Estimates, from a fitted model

For each compound: ML-estimated energy gap [electron-volts]; ML-estimated room-temperature thermal conductivity [W/mK]; ML-estimated energy of formation [eV/atom]
K2Nd1.6Dy0.4Ti3O10 = 3.37 1.71 -3.3
AsCs3Sb3Se9 = 1.42 0.462 -0.61
CEu2O4 = 2.48 2.83 -2.8
KScSiO4 = 6.05 3.26 -3.3
Br6H4NSb = 2.57 0.66 -0.40
As8BaCd5Sn3 = 0.36 1.15 -0.28
Ag3Eu2KTb2Te7 = 1.09 0.70 -1.2
Ta3Sn4O15F = 4.35 5.2 -2.5